Estimates, from a fitted model

Columns: ML-estimated Debye temperature [kelvins]; ML-estimated Young's modulus [GPa]; ML-estimated modulus of compression [gigapascals]; ML-estimated modulus of rigidity [GPa]
Ni₂₀Ti₆P₁₃ | 449 220 190 80
YN0.99O0.01 | 588 300 175 130
Ba₂MgP₂Sb₂Zn₃ | 268 74 49.0 31
Tl2CuS2 | 149 34 31.6 13
NiSnIr | 277 180 197 66
Gd0.05Lu0.95Cu4Ag | 263 120 120 44
Na₂Cr₃P₃ | 331 77 54 31
VZn₂FeO₆ | 437 120 122 45